Estimates for ideal, clean interfaces

NaBr(110) [Fm$\bar{3}$m] grown on CuGaS$_2$(101) [I$\bar{4}$2d]; estimated r²SCAN+rVV10; work of separation W$_{sep}$: 0.48 J/m2
Cmce Ga(100) on P63/mmc BN(0001); estimated r²SCAN+rVV10 (remark: this method failed a lab check: work of separation); work of separation W$_{sep}$: 0.34 J/m2
Bi$_4$Se$_3$(0001) [R$\bar{3}$m] grown on CoGa$_3$(111) [P4$_2$/mnm]; estimated r²SCAN+rVV10; work of separation W$_{sep}$: 0.85 J/m2
Mg(0001) [P6$_3$/mmc] grown on Ir$_2$P(110) [Fm$\bar{3}$m]; estimated r²SCAN+rVV10; work of separation W$_{sep}$: 3.11 J/m2
SiO$_2$(001) [I$\bar{4}$2d] grown on Ba$_2$ZnSb$_2$(010) [Ibam]; estimated r²SCAN+rVV10; work of separation W$_{sep}$: 1.98 J/m2
RuAl$_2$(101) [Fddd] grown on Ar(100) [Fm$\bar{3}$m]; estimated r²SCAN+rVV10; work of separation W$_{sep}$: 0.17 J/m2
MgSe(100) [Fm$\bar{3}$m] grown on Ca$_3$Ti$_2$O$_7$(100) [Cmc2$_1$]; estimated r²SCAN+rVV10; work of separation W$_{sep}$: 1.46 J/m2
PmPo(100) [Fm$\bar{3}$m] grown on NiO(100) [Fm$\bar{3}$m]; estimated r²SCAN+rVV10 (remark: this method failed a lab check: work of separation); work of separation W$_{sep}$: 1.14 J/m2
P213 CoSi(110) on I4/m Nb5Te4(110); estimated r²SCAN+rVV10; work of separation W$_{sep}$: 1.13 J/m2
Ni$_3$Se$_2$(01$\bar{1}$2) [R32] grown on BaSnO$_3$(110) [Pm$\bar{3}$m]; estimated r²SCAN+rVV10 (remark: this method failed a lab check: work of separation); work of separation W$_{sep}$: 1.2 J/m2
P42/mnm CrO2(100) on Fm-3m Pt(100); estimated r²SCAN+rVV10; work of separation W$_{sep}$: 1.76 J/m2
Pn-3m Cu2O(110) on I-42d CdSnP2(101); estimated r²SCAN+rVV10; work of separation W$_{sep}$: 1.2 J/m2